{"compound": "Ca₂YSc₃", "space_group": "P4/mmm", "method": "ML-r²SCAN", "plasma energy [eV]": 2.09}